# Surrogate-model predictions for real and hypothetical materials (not simulated directly)

[ML-r2SCAN meta-GGA] Na2PtO2 (space group #36): electron Frohlich coupling = 2.8
[ML-r2SCAN meta-GGA] Gd6Y9ScO24 (space group Cc): electron Frohlich coupling = 2.2
[ML-r2SCAN meta-GGA] CsYHP3O10 (space group #2): electron Frohlich coupling = 3.1
[ML-r2SCAN+rVV10 and r2SCAN] Rb5Te3BrO8 (space group #2): electron Frohlich coupling = 7
[ML-r2SCAN+rVV10 and r2SCAN] Ba3Sb2 (space group #62): electron Frohlich coupling = 1.2
[ML-r2SCAN meta-GGA] KCuP2S6 (space group #140): electron Frohlich coupling = 2.9
[ML-r2SCAN meta-GGA] BiTaO4 (space group P2/c): electron Frohlich coupling = 2.6
[ML-r2SCAN meta-GGA] AgTcO4 (space group #88): electron Frohlich coupling = 2.4
[ML-r2SCAN+rVV10 and r2SCAN] WOBr4 (space group #79): electron Frohlich coupling = 1.2
[ML-r2SCAN meta-GGA] TeS2 (space group #19): electron Frohlich coupling = 1.1
[ML-r2SCAN meta-GGA] Al2MoO6 (space group #14): electron Frohlich coupling = 2.8
[ML-r2SCAN meta-GGA] ZnAl2GeN4 (space group I-42m): electron Frohlich coupling = 0.6
[ML-r2SCAN+rVV10 and r2SCAN] RbCu2ICl2 (space group #11): electron Frohlich coupling = 2.1
[ML-r2SCAN meta-GGA] Ba4Lu4BeO14 (space group C2/c): electron Frohlich coupling = 5
[ML-r2SCAN meta-GGA] PmAlO3 (space group #167): electron Frohlich coupling = 2.6
[ML-r2SCAN meta-GGA] NH4KI2 (space group #141): electron Frohlich coupling = 2.8